Rough figures, taken from calculations and perturbed at random

approximate hybrid DFT (HSE06) predicts that N on a lattice site complexed with O at an interstitial site in diamond cubic Si [#227] has a binding energy (positive if they attract) (N_Si(-1) + O_i(0) → N_Si–O_i(-1)) of 0.83 eV.